Estimated by a model fitted to DFT

Cr(110) deposited on Pd-ended PdCoO₂(0001) (delafossite type)
functional: ML-estimated r2SCAN+rVV10
remark: this method has passed no lab check, and failed one on pairs that react
work of separation: 5.64 J/m²

CuAlO₂(101̄0) [P6₃/mmc]/WO₃(001) [P4/nmm] junction
functional: ML-estimated r2SCAN+rVV10
work of separation: 0.46 J/m²

SrCu₂O₂(100) [I4₁/amd]/MgO₂H₂(0001) [P3̄m1] junction
functional: ML-estimated r2SCAN+rVV10
work of separation: 0.62 J/m²

Mo₃Ga(110) [Pm3̄n]/TaGe₂(101̄0) [P6₂22] junction
functional: ML-estimated r2SCAN+rVV10
work of separation: 4.87 J/m²

Fm-3m NiSi2(111) on P63/mmc Co(0001)
functional: ML-estimated r2SCAN+rVV10
work of separation: 3.45 J/m²

Pm-3m TbMg(100) on Pnna GeAsSe(001)
functional: ML-estimated r2SCAN+rVV10
remark: this method failed a lab check: work of separation
work of separation: 2.71 J/m²

Pbcn FeAl3Si2(001) on Fm-3m Cs2GeF6(110)
functional: ML-estimated r2SCAN+rVV10
remark: this method failed a lab check: work of separation
work of separation: 0.55 J/m²

SrCl₂(111) [Fm3̄m]/CdSe(0001)A [P6₃mc] junction
functional: ML-estimated r2SCAN+rVV10
work of separation: 0.58 J/m²

Cr(100) [Im3̄m]/PbS(100) [Fm3̄m] junction
functional: ML-estimated r2SCAN+rVV10
remark: this method failed a lab check: work of separation
work of separation: 2.46 J/m²

ScAl₃(110) [Pm3̄m]/FeCo(110) [Pm3̄m] junction
functional: ML-estimated r2SCAN+rVV10
work of separation: 3.65 J/m²

Pnma Pt3Ge2(100) on Fm-3m Cs2TeBr6(111)
functional: ML-estimated r2SCAN+rVV10
remark: this method failed a lab check: work of separation
work of separation: 0.6 J/m²

YPt₃(110) [Pm3̄m]/TmMg(100) [Pm3̄m] junction
functional: ML-estimated r2SCAN+rVV10
work of separation: 4.57 J/m²

P-31m CaSb2O6(10-12) on P42/nmc HfO2(001)
functional: ML-estimated r2SCAN+rVV10
work of separation: 1.63 J/m²

Ti₂C(111) [Fd3̄m]/Si₃N₄(101̄0) [P6₃/m] junction
functional: ML-estimated r2SCAN+rVV10
remark: this method failed a lab check: work of separation
work of separation: 4.4 J/m²

Pm-3m TiRu(100) on R-3m Sb(0001)
functional: ML-estimated r2SCAN+rVV10
work of separation: 2.64 J/m²

Gd₂O₃(110) [Ia3̄]/LaAlO₃(101̄4) [R3̄c] junction
functional: ML-estimated r2SCAN+rVV10
work of separation: 1.71 J/m²